Estimates, from a fitted model

Columns: ML-estimated fusion temperature [kelvin]; ML-estimated elastic modulus [GPa]; ML-estimated average atomic volume [Å³ per atom]; ML-estimated polycrystalline shear modulus [GPa]; ML-estimated heat conductivity [W/(cm K)]
As1 Te6 Ti1 = 830 38.2 29.3 15 0.0078
MgTi3Fe3F20 = 993 66 13.51 27 0.0180
Co8 In9 Nd26 (P4/mbm) = 1000 57 27.5 21 0.0083
F32 P2 Sn8 Sr3 = 625 26.7 16.38 11 0.0068
Hf1 Ru2 = 2343 213 16.01 75 0.106
MgNb2Rh7 = 1823 265 14.68 100 0.208
K2SiSb2 = 909 22.6 34.7 9 0.0149
CaO16Ta6 = 1864 139 12.71 49 0.0287
SnRh0.62I2.48 = 691 26.9 34.2 10 0.0060
Sb0.06Ge0.94 = 828 100 22.9 42 0.086
Li1 N1 = 856 91 9.28 37 0.265
Gd2K6BeCl14 = 886 24.6 28.2 10 0.0088
Mg1 Si5 = 1134 124 19.13 50 0.071
Pb2SrO5 = 1523 116 14.72 46 0.0214
Ni3 O8 Sb2 (P21/c) = 1859 220 10.64 90 0.089
K2PdBr6 = 686 17.4 30.1 6.7 0.0078
Si1 Ta1 = 2389 295 15.13 110 0.253
thallium tin triiodide = 575 20.4 40.0 8.0 0.00300
Be1 Cs4 F10 Zr1 = 984 33.7 19.65 13 0.0077
Cl1 Cs1 Mo3 O22 Sr9 = 1656 84 16.25 33 0.0123
Cs3ScBr6 = 981 17.6 39.8 6.8 0.0051
SBa2O5 = 1530 65 16.44 26 0.0195
Co0.01Au0.99Ga2 = 756 52 18.47 18 0.54
Se2 Tb1 Tl1 = 1550 59 28.7 23 0.0108
Br10 Ce1 Cu2 Rb3 = 781 19.1 32.6 7.2 0.0060
SrH6Cl2O3 (P-1) = 607 34.0 12.13 13 0.0120
Ga1 I4 Na1 (P21/c) = 560 14.1 40.4 5.5 0.0057
Co2 In3 = 1138 138 17.58 53 0.181
Cd2 O6 Sb1 V1 = 1467 134 12.51 50 0.0188
Cl6 Gd1 Rb3 = 1025 21.5 34.2 8 0.0096
Cd5 Cl11 Cs1 = 842 25.4 26.8 10 0.0081
O3 Si4 = 1294 119 15.31 49 0.093